A fitted model's guesses for materials that may not exist (not calculations):

Compound	Space group	System	Method	Remark	Result
monoclinic Ag2CdSnSe3S	Cm	chlorine interstitial defect (Cl_i)	an ML model of the study of a defect (r2SCAN+rVV10, against HSE06's band edges)	further charges may be stable	defect formation energy for a midgap Fermi level, minimized over the allowed atomic chemical potentials 1.74 eV
orthorhombic GaGe2Si4As	Pmm2	hydrogen interstitial defect (H_i)	an ML model of the study of a defect (r2SCAN, against HSE06's band edges)	further charges may be stable	defect formation energy for a midgap Fermi level, minimized over the allowed atomic chemical potentials 1.91 eV
CaBi2ZrS6	P-3m1	Ge on Bi's site, in the growth that favours it most	ML-r2SCAN with HSE06 band edges	further charges may be stable	E_form (E_F at midgap) 0.78 eV
hexagonal MgS	P63mc	phosphorus-for-sulfur substitution (P_S)	an ML model of the study of a defect (r2SCAN, against HSE06's band edges)	further charges may be stable	defect formation energy for a midgap Fermi level, minimized over the allowed atomic chemical potentials 1.44 eV
monoclinic SrMgP3O2N5	P21/c	silicon-for-nitrogen substitution (Si_N), in the growth limit that most favours this defect	ML-r2SCAN with HSE06 band edges	further charges may be stable	E_form (E_F at midgap) 5.53 eV
monoclinic Sr2GaGeN	P21/m	titanium-for-nitrogen substitution (Ti_N), in the growth limit that most favours this defect	ML-r2SCAN with HSE06 band edges	further charges may be stable	E_form (E_F at midgap) 4.31 eV
monoclinic Ba2Ag5BiS6	C2/m	barium on the sulfur site (Ba_S), in the growth limit that most favours this defect	ML-r2SCAN+rVV10 with HSE06 band edges	further charges may be stable	E_form (E_F at midgap) 3.69 eV
monoclinic Sr5Ga6O14	P21/c	manganese-for-gallium substitution (Mn_Ga), in the growth limit that most favours this defect	ML-r2SCAN with HSE06 band edges	further charges may be stable	E_form (E_F at midgap) 0.79 eV
monoclinic AsY7O12	C2/c	yttrium self-interstitial (Y_i), in the growth limit that most favours this defect	ML-r2SCAN with HSE06 band edges	further charges may be stable	E_form (E_F at midgap) 4.72 eV
orthorhombic IrS2	Pnma	hydrogen interstitial defect (H_i), in the growth limit that most favours this defect	ML-r2SCAN with HSE06 band edges	further charges may be stable	E_form (E_F at midgap) 1.19 eV
Cu2Ga2GeS3	C2	Ga on Cu's site, in the growth that favours it most	ML-r2SCAN+rVV10 with HSE06 band edges	further charges may be stable	E_form (E_F at midgap) 1.38 eV
trigonal HfS2	P-3m1	thulium-for-hafnium substitution (Tm_Hf), in the growth limit that most favours this defect	ML-r2SCAN+rVV10 with HSE06 band edges	further charges may be stable	E_form (E_F at midgap) 0.65 eV
BaCd2O3	I4/mmm	Cd on Ba's site, in the growth that favours it most	ML-r2SCAN with HSE06 band edges	further charges may be stable	E_form (E_F at midgap) 0.83 eV
monoclinic La3NTe3	C2/m	nitrogen on the tellurium site (N_Te), in the growth limit that most favours this defect	ML-r2SCAN+rVV10 with HSE06 band edges	further charges may be stable	E_form (E_F at midgap) 2.10 eV
cubic Al2TeSe2	P23	vacancy on the tellurium sublattice (V_Te), in the growth limit that most favours this defect	ML-r2SCAN with HSE06 band edges	further charges may be stable	E_form (E_F at midgap) 2.16 eV
tetragonal SmBi2O4Br	P4/mmm	silver-for-bismuth substitution (Ag_Bi)	an ML model of the study of a defect (r2SCAN, against HSE06's band edges)	further charges may be stable	defect formation energy for a midgap Fermi level, minimized over the allowed atomic chemical potentials 1.76 eV